Surrogate-model predictions

Rh(001) on BaO-ended BaSnO3(001) (cubic perovskite structure) | surrogate r2SCAN+rVV10 (remark: this method failed a lab check: a work of adhesion's change between two substrates) | work of separation: 1.05 J m⁻²